Properties predicted by machine learning.

Calculations on hexagonal ZnBaGe (space group P6_3/mmc) with ML-r²SCAN (remark: without LO-TO splitting) yield a top zone-centre optical mode of 187 cm⁻¹.